Surrogate-model predictions

When TiC(100)/PaN(100) is calculated with ML-estimated r²SCAN+rVV10, the work of separation is 2.52 J/m².

We ran ML-estimated r²SCAN+rVV10 on YbPd(110)/BaBr2(100) (remark: this method failed a lab check: work of separation) and found that its work of separation is 0.72 J/m².

We ran ML-estimated r²SCAN+rVV10 on Ti2O(0001)/TiCoSb(110) (remark: this method failed a lab check: work of separation) and found that its work of separation is 3.82 J/m².

When HoTl(110)/Li(100) is calculated with ML-estimated r²SCAN+rVV10, the work of separation is 1.48 J/m².

When Fm-3m Au(111) on Pnma Cd2GeAs4(001) is calculated with ML-estimated r²SCAN+rVV10 (remark: this method failed a lab check: work of separation), the work of separation is 1.2 J/m².

We ran ML-estimated r²SCAN+rVV10 on I4/mmm NbPd3(101) on P63/mmc Cr2AlC(0001) and found that its work of separation is 4.78 J/m².

We ran ML-estimated r²SCAN+rVV10 on Mo5Si3(110)/CdSnAs2(110) (remark: this method failed a lab check: work of separation) and found that its work of separation is 2.51 J/m².

When Tm(10-10)/BaWO4(101) is calculated with ML-estimated r²SCAN+rVV10 (remark: this method failed a lab check: work of separation), the work of separation is 1.24 J/m².